Machine-learning estimates for possibly hypothetical materials (not simulated directly).

non-crystalline 48.1Y2O3–51.9ZrO2 (mol%) was studied in ML-DFT-r2SCAN (remark: a learned potential made the glass), where its DC dielectric constant equals 20.